Al6Au3Co (space group P3m1) by ML-DFT-r2SCAN → shear modulus 64 GPa
Bi(0001) deposited on LiNbO3(11−20) (lithium niobate type) by ML-r2SCAN+rVV10 with HSE06 band edges → electron barrier 0.95 eV
Cl4F20GeSn (space group Cc) by ML-r2SCAN+rVV10 → predicted band gap 3.55 eV
amorphous Mg50Al39Si11 oxide by ML-DFT-r2SCAN (remark: a learned potential made the glass) → predicted gap with tail states 3.80 eV
single-layer GaS/TiN(110) by ML-r2SCAN+rVV10 → unrelaxed work of separation 1.87 J/m²
B6C5Gd3Y10 (space group P42/mbc), (112) surface by an ML model of the study of adsorption in HSE06 (starting from r2SCAN's structures) → adsorption energy of H by HSE06 -1.30 eV
4H-SiC(0001)–PdGe interface by ML-DFT-r2SCAN → interface energy 1.59 J/m²
LaMgRh (space group Pnma) by ML-DFT-r2SCAN → formation energy -0.62 eV/atom
Sb(0001) on YTaO4(010) (M′-fergusonite structure) by ML-r2SCAN+rVV10 with HSE06 band edges → electron barrier 1.52 eV
Li21Sc7Ga8Ag8 (space group P-3m1) by ML-DFT-r2SCAN → plasma frequency 2.74 eV
Ca2BiF (space group P21/c) by ML-DFT-r2SCAN → hole mass 0.54 m_e
As8Be10C3Ge7P12 (space group P-1) by ML-DFT-r2SCAN → static dielectric constant 11.5